Output of a DFT surrogate for materials that may not exist (not simulated directly)

formula	symmetry	system	method	remark	result
amorphous Ni$_{0.66}$Hf$_{0.34}$ alloy	-	-	ML-r²SCAN	a learned potential made the glass	mass per unit volume 11.85 g/cm3
hexagonal Mg$_3$BN$_3$	-	-	ML-r²SCAN	-	ion-clamped dielectric constant (r²SCAN) 3.85
Si$_3$N$_4$(10−10) (β-silicon nitride type) with a Sn(100) overlayer	-	-	ML-r2SCAN+rVV10	this method failed a lab check	work of separation (WoS) 1.37 J m⁻²
strontium iron aluminum oxide SrFeAlO$_4$	No. 81	(100) facet, from the bulk band edges	ML-r²SCAN	-	valence band maximum below the vacuum level 6.32 eV
a-Si$_{0.73}$Al$_{0.22}$Ge$_{0.05}$O$_{1.89}$	-	-	ML-r²SCAN	a learned potential made the glass	static dielectric constant 4.43
a-NbO$_x$N$_y$ (O:N = 61:39)	-	-	ML-r²SCAN	a learned potential made the glass	static dielectric constant 31.5
V$_3$B$_2$(110) on c-BN(110)	-	-	ML-r2SCAN+rVV10 with HSE06 band edges	this method failed a lab check	n-type barrier height 3.03 eV
Nb2Ir5Si	P-62m	-	ML-GGA-PBEsol	-	estimated energy gap 0.00 eV
intermetallic SrNiAl$_4$	No. 81	-	ML-GGA-PBEsol	-	room-temperature resistivity 23.3 uOhm cm
Si with an amorphous Lu$_{0.8}$Ga$_{0.2}$O$_{1.5}$ overlayer	-	-	ML-r2SCAN with hybrid band edges	a learned potential made the glass; this method failed a lab check	conduction band offset (Lu$_{0.8}$Ga$_{0.2}$O$_{1.5}$ relative to Si) 1.36 eV
a-As$_{0.13}$Se$_{0.41}$S$_{0.46}$	-	-	ML-r2SCAN+rVV10	a learned potential made the glass	ΔE$_{form}$ 0.07 eV atom⁻¹
ZrO2-terminated cubic perovskite-structured BaZrO$_3$(001) with a CuZn(110) overlayer	-	-	ML-r2SCAN+rVV10 with HSE06 band edges	-	n-type barrier height 1.75 eV
La$_4$FeSb$_2$Se$_{10}$	No. 57	neutral vacant Sb site, Sb-rich	ML-r²SCAN	-	formation energy 0.51 eV
LiSr$_3$Be$_3$(GaO$_3$)$_3$F$_4$	No. 160	-	ML-HSE	-	clamped-ion dielectric permittivity ε(∞) 2.69
MgMoTeO$_6$	No. 18	Al-on-Mg substitution	ML-DD-RSH-CAM	further charges may be stable	charge-state transition level (+/0) referenced to the VBM 4.02 eV
intermetallic V$_2$MoRe	No. 225	-	ML-r²SCAN	-	estimated energy gap 0.00 eV
barium zirconium selenide Ba$_2$ZrSe$_4$	No. 11	-	ML-r²SCAN	-	G 10.9 GPa
Al$_2$TeF$_8$	No. 12	-	ML-r2SCAN+rVV10	-	effective mass of electrons 1.78 m_e
Cd$_4$BiSb$_2$AuO$_{12}$	No. 40	vacant O site	ML-DD-RSH-CAM	further charges may be stable	charge-state transition level (+/0) referenced to the VBM 2.59 eV
scandium yttrium telluride ScYTe$_3$	No. 160	(0001) facet	ML-r²SCAN	-	surface energy σ 0.04 J m⁻²
barium magnesium oxide BaMgO$_2$	No. 63	Mn-on-Mg substitution	ML-r2SCAN with HSE06 band edges	further charges may be stable	charge-state transition level (+/0) referenced to the VBM 2.57 eV
Gd$_4$Sb$_2$O$_9$	No. 55	carriers: electrons	ML-HSE06 with spin-orbit coupling where it matters, over all directions	-	effective mass of electrons 0.91 m_e
ordered ZnTe$_{0.25}$Se$_{0.75}$	No. 160	-	ML-r2SCAN and r2SCAN+rVV10	-	static dielectric constant ε$_0$ 9.7
arsenene monolayer contacted by Co(0001)	-	-	ML-r2SCAN+rVV10 with HSE06 band edges	this method failed a lab check	n-type barrier height 0.74 eV
potassium lithium niobium arsenide K$_2$LiNbAs$_2$	No. 72	-	ML-r²SCAN	-	ħω_p 1.57 eV
zirconium magnesium carbide Zr$_3$MgC	No. 12	-	ML-r²SCAN	-	formation energy -0.39 eV atom⁻¹
Bi8PdSi7O28	P1	-	ML-r2SCANh	without LO-TO splitting	highest phonon wavenumber at q = 0 (without LO–TO splitting) 1065 1/cm
(11-23) intermetallic Mn$_2$NiSn$_3$ surface	No. 166	-	ML-r²SCAN	-	work function Φ 4.30 eV
magnesium copper tin germanide Mg$_{14}$Cu$_{15}$Sn$_9$Ge$_4$	No. 194	-	ML-r²SCAN	-	G 43.6 GPa
yttrium zirconium boride Y$_6$ZrB$_7$	No. 148	-	ML-r²SCAN	-	room-temperature resistivity 69 uOhm cm
P63mc GaN(10-10) on Pm-3m BaSnO3(110)	-	-	ML-r2SCAN+rVV10 with HSE06 band edges	-	valence-band offset (GaN minus BaSnO$_3$) 1.63 eV
intermetallic Y$_3$Sn$_2$Al	No. 123	-	ML-r²SCAN	-	ħω_p 3.76 eV